At the ML-r²SCAN+rVV10 level, Cs3KRb16Li4Bi8 (P-6m2, hexagonal) shows a hole effective mass of 3.0 mₑ.

At the ML-DFT (r2SCAN) level, AlSiCN (P3m1, trigonal) shows an electron effective mass m* of 0.5 mₑ.

At the ML-r²SCAN+rVV10 with HSE06 band edges level, the VS2/monolayer SnS junction (remark: this method failed a lab check) shows an n-type SBH of 1.8 eV.

At the ML-DFT (r2SCAN) level, amorphous Si66Fe34 oxynitride with 14% N (remark: a learned potential made the glass) shows a formation energy E_f of -2.4 eV atom⁻¹.

At the ML-r²SCAN+U level, BiNi2ScP2O10 (P2_1/m, monoclinic) shows an electron effective mass m* of 11 mₑ.

At the ML-r²SCAN+D3 level, a-Ga0.42Si0.19Sb0.17Te0.22 (remark: a learned potential made the glass) shows a predicted band gap excluding tail states of 1.3 eV.

According to ML-DFT (r2SCAN), Ti4WO11 (P2_1/m, monoclinic) has a G of 64 GPa.

According to ML-HSE06 + SOC, InxGa1−xSb (x = 0.1875)/AlAs1−xSbx (x = 0.375) on GaSb(001) (remark: this method failed a lab check) has a conduction band offset ΔEc (positive if lower in In0.1875Ga0.8125Sb) of 0.1 eV.

At the ML-r²SCAN+rVV10 level, a-As0.26Sb0.21Se0.23S0.3 (remark: a learned potential made the glass) shows a mass density of 4.3 g cm⁻³.

According to ML-DFT (r2SCAN), the (20-1) surface of Sc15Os5C19 (Cm) has a workfunction of 3.5 eV.

According to ML-r²SCAN with HSE06's shift, a-Ba0.41Sr0.35Bi0.24O1.12 (remark: a learned potential made the glass; this method failed a lab check) has a predicted optical band gap (Tauc) of 3.1 eV.

At the ML-r²SCAN+rVV10 level, Ba6Te17Ru9Rh (P-62m) shows a plasma frequency ωp of 1.3 eV.

According to ML-DFT (r2SCAN), ZrSn2GeO8 (P2/c, monoclinic) has a κL (avg., isotopically pure, 300 K, r2SCAN-BTE) of 11 W/mK.

At the ML-r²SCAN+rVV10 level, TiAl (101)/TiO2-terminated SrTiO3 (001) (remark: this method failed a lab check) shows an interfacial work of separation of 2.1 J/m^2.

At the ML model of a dielectric-dependent hybrid + SOC level, Ba0.5Sr0.5Sn0.5Ti0.5O3/KTaO3 on PbSn0.5Ti0.5O3(001) (remark: this method failed a lab check) shows a conduction band offset ΔEc (positive if lower in Ba0.5Sr0.5Sn0.5Ti0.5O3) of -1.3 eV.

At the ML-r²SCAN+rVV10 level, R-3 NaBiO3(0001) on F-43m GaAs(100) (remark: this method failed a lab check) shows an interfacial work of separation of 1.5 J/m^2.